Output of a DFT surrogate for known or invented materials (not first-principles results).

ML-r2SCAN+rVV10 run on bilayer LaTe2S (remark: this method failed a lab check) finished: separation energy per unit area = 0.38 J m-2
ML-r2SCAN run on TcV2Ge6 (201) in #21 finished: work function = 4.4 eV
ML-r2SCAN+rVV10 with HSE06 band edges run on cubic TiN(100)/hexagonal GaN(10-10) interface (remark: this method failed a lab check) finished: E_c − E_F at the interface = 1.0 eV
ML-r2SCAN+rVV10 run on CuAuAl2Te4 in I-4 finished: conduction-band effective mass = 0.11 mₑ
ML-r2SCAN+rVV10 run on TeO2–Nb2O5–TiO2–Ta2O5 glass (74.4 mol% TeO2, 14 mol% Nb2O5, 9.3 mol% TiO2, 2.3 mol% Ta2O5) (remark: a learned potential made the glass) finished: formation energy per atom (E_form) = -1.8 eV per atom
ML-r2SCAN run on Zn3TeSe2 in #44 finished: effective mass of a hole (m*_h) = 0.5 mₑ
ML-r2SCAN run on CdCr3Se3 in P63/m, neutral Cr vacancy, Cr-rich finished: defect formation energy = 0.3 eV
ML-r2SCAN run on Sr3BaCs12P12 in #223 finished: estimated energy gap = 1.0 eV
ML-r2SCAN run on Mo3Sn2Fe6Th3C8 in #51 finished: bulk elastic modulus = 160 GPa
ML-r2SCAN+rVV10 run on Rb2AgVAs4 in Fddd, neutral As vacancy, As-rich finished: defect formation energy = 1.8 eV
ML-r2SCAN run on YTeIrSe3S in #2 finished: shear modulus G = 23 GPa
an ML model of the study of adsorption in HSE06+D4 (starting from r2SCAN's structures) run on Sn3BiS4 (100) in #221 finished: O adsorption energy (HSE06+D4) = 1.1 eV